AuAg2Sn (space group P21) was studied in ML-r2SCAN, where its absorption of a small sphere in water (400 to 700 nm) equals 14.6 μm²/μm³.
Within ML-r2SCAN, ZrCo2SiB (space group I4mm) is found to have an absorption of a small sphere in water (400 to 700 nm) of 16.9 μm²/μm³.
Within ML-r2SCAN, La8PtCu2 intermetallic (space group C2/m) is found to have an absorption of a small sphere in water (400 to 700 nm) of 18.6 μm²/μm³.
CaPtInPd2 intermetallic (space group P4/nmm) was studied in ML-r2SCAN, where its absorption of a small sphere in water (400 to 700 nm) equals 22.4 μm²/μm³.
Within ML-r2SCAN, Zn2AuSn (space group I4/mmm) is found to have an absorption of a small sphere in water (400 to 700 nm) of 7.11 μm²/μm³.
La3Ni7Si4 (space group C2/m) was studied in ML-r2SCAN, where its absorption of a small sphere in water (400 to 700 nm) equals 16.8 μm²/μm³.
AuZr (space group P63/mmc) was studied in ML-r2SCAN, where its absorption of a small sphere in water (400 to 700 nm) equals 17.7 μm²/μm³.
tungsten hydride (W2H) (space group P63/mmc) was studied in ML-r2SCAN, where its absorption of a small sphere in water (400 to 700 nm) equals 10.0 μm²/μm³.
Within ML-r2SCAN, strontium technetium gallium nitride (Sr2TcGaN) (space group P4/mmm) is found to have an absorption of a small sphere in water (400 to 700 nm) of 28.9 μm²/μm³.
cobalt osmium selenide (CoOsSe6) (space group P-1) was studied in ML-r2SCAN, where its absorption of a small sphere in water (400 to 700 nm) equals 9.5 μm²/μm³.
Within ML-r2SCAN, indium silver gold phosphide (In2AgAuP2) (space group P-6m2) is found to have an absorption of a small sphere in water (400 to 700 nm) of 11.2 μm²/μm³.
Within ML-r2SCAN, Ca2Ag7 (space group Cmcm) is found to have an absorption of a small sphere in water (400 to 700 nm) of 39.4 μm²/μm³.
HfScTiGe3N6 (space group C2/m) was studied in ML-r2SCAN, where its absorption of a small sphere in water (400 to 700 nm) equals 12.6 μm²/μm³.
Within ML-r2SCAN, barium indium germanide (Ba3In4Ge2) (space group C2/m) is found to have an absorption of a small sphere in water (400 to 700 nm) of 13.0 μm²/μm³.
Within ML-r2SCAN, yttrium molybdenum germanide (YMoGe3) (space group P63/mmc) is found to have an absorption of a small sphere in water (400 to 700 nm) of 9.0 μm²/μm³.
Sc4PdGa3 intermetallic (space group Pmm2) was studied in ML-r2SCAN, where its absorption of a small sphere in water (400 to 700 nm) equals 22.2 μm²/μm³.